ML-r2SCAN+rVV10 gives Pm-3m PrMg(100) on I4/mmm In(101), fit 2 (remark: this method failed a lab check) a work of separation of 2.03 J/m².

ML-r2SCAN+rVV10 gives trigonal CaZn₂As₂(0001) covered by cubic ScPt₃(110), fit 2 (remark: this method failed a lab check) a work of separation of 2.51 J/m².

ML-r2SCAN+rVV10 predicts that orthorhombic MgTi₂O₅(001) covered by trigonal Sc₂C(0001) (remark: this method failed a lab check) has a work of separation of 2.90 J/m².

ML-r2SCAN+rVV10 predicts that F-43m TbNiSb(110) on Fd-3m ZnGa2O4(110) (remark: this method failed a lab check) has a work of separation of 1.99 J/m².

ML-r2SCAN+rVV10 gives cubic CaO(100) covered by antifluorite Na₂O(111) (remark: this method failed a lab check) a work of separation of 0.44 J/m².

ML-r2SCAN+rVV10 gives rhombohedral B₆P(0001) covered by hexagonal PdTe(101̄0) (remark: this method failed a lab check) a work of separation of 2.30 J/m².

ML-r2SCAN+rVV10 predicts that pyrochlore Gd₂Ti₂O₇(110) covered by L21 Co₂FeAl(100) (remark: this method failed a lab check) has a work of separation of 1.31 J/m².

ML-r2SCAN+rVV10 gives scheelite CaWO₄(001) covered by cubic CoCr₂O₄(100) (remark: this method failed a lab check) a work of separation of 2.00 J/m².